Estimated by a model fitted to DFT

wurtzite ZnO, Ba-on-Zn substitution paired with Cu at an interstitial site at nearest-neighbour distance
functional: surrogate HSE06
binding energy with pair and constituents neutral: 0.15 eV

fluorite CaF2, interstitial Co in charge state +3
functional: ML-predicted HSE06
diffusion barrier: 2.32 eV

C (space group Fd-3m), Te_C–V_C complex in charge state -1, diamond-cubic
functional: estimated r2SCAN
rate-limiting migration barrier: 9.6 eV

alpha-quartz SiO2 (space group P3221), interstitial Cu in the first coordination shell of interstitial F
functional: ML-estimated HSE06
binding energy in the neutral charge state: 5.87 eV

cubic BN, Nb occupying one B site immediately neighbouring the Fe_B substitutional defect
functional: estimated HSE06
neutral complex dissociation energy: 1.61 eV

quartz-type GeO2, +5 state of mobile interstitial Bi
functional: surrogate r2SCAN
migration barrier: 1.3 eV

InGaZnO4 (space group P2/m), Se substituting for O directly beside one Ca atom in place of a host In atom, an ordered alloy
functional: ML-predicted HSE06
equilibrium binding energy at mid-gap: -0.04 eV

cuprite Cu2O, complex of Ag on the Cu site and a N_O substitution
functional: ML-HSE06
remark: shallow levels aren't counted
thermodynamic 0/-1 level above the valence band: 1.05 eV

Y2O3, interstitial Na atom [+1], bixbyite
functional: surrogate r2SCAN
migration barrier: 1.36 eV

molybdenite (MoS2) (space group P63/mmc), F on S's site next to Ge on Mo's site
functional: ML-estimated HSE06
remark: shallow levels aren't counted
transition level above valence band (-1/-2): 1.42 eV

monoclinic ZrO2, oxygen atom at an interstitial site beside a beryllium interstitial
functional: ML-predicted HSE06
remark: shallow levels aren't counted
+2/0 charge-state transition energy above the VBM: 1.82 eV

anatase TiO2, +3 state of the Ru interstitial
functional: surrogate HSE06
migration barrier: 1.47 eV

Hf0.5Zr0.5O2 in hafnia's polar orthorhombic form, with Hf and Zr in alternate (001) planes, F at an O site paired with a Hf_i interstitial
functional: ML-HSE06
remark: shallow levels aren't counted
energy of the 0/-1 transition above the valence band top: 4.83 eV

silicon, complex of substitutional Be on the Si sublattice and F on the Si site
functional: estimated HSE06
complex binding energy, Be_Si(-2) + F_Si(+1) → Be_Si–F_Si(-1): 2.03 eV

Sc2O3 (space group Ia-3), Lu_int, q = +1, bixbyite
functional: ML-predicted HSE06
migration barrier: 1.92 eV

SnO, Fe interstitial [+3], tetragonal
functional: estimated r2SCAN
diffusion barrier: 0.72 eV